A fitted model's guesses.

[ML-DFT-r2SCAN] Mg6Sn2N [Fm-3m]: shear modulus of elasticity = 30.5 GPa